crystal & symmetry & case & functional & remark & result \\
\hline
DyCsS2 & R-3m, no. 166 & - & ML-r2SCAN and r2SCAN+rVV10 & - & static dielectric constant ε0 11.7 \\
Hf2Mg2Fe4Pt19Rh & P2 & - & ML-r2SCAN meta-GGA & - & plasma energy ħω_p 2.94 eV \\
Ga5AsN6 & Cmc2_1, no. 36 & - & ML-r2SCAN meta-GGA & - & predicted Eg 1.97 eV \\
Mg2Ca4B3Ge9O15N9 & P1, no. 1 & - & ML-HSE06 hybrid DFT & without LO-TO splitting & highest Γ-point phonon frequency 1298 cm⁻¹ \\
Mg2Ge(110) [Fm-3m]/ZrCl2(0001) [R3m] heterostructure & - & - & ML-r2SCAN+rVV10 with HSE06 band edges & - & barrier height for holes going from Mg2Ge to ZrCl2 0.49 eV \\
NaCuPaS3 & Cmcm & - & ML-r2SCAN+rVV10 & - & formation enthalpy -1.45 eV/atom \\
Rb6ICl5 & C2/m, no. 12 & - & ML-r2SCAN+rVV10 & - & hole effective mass mh* 5.3 mₑ \\
ZnCo6Fe5 & Immm, no. 71 & (121)-oriented surface & ML-r2SCAN meta-GGA & - & WF 4.81 eV \\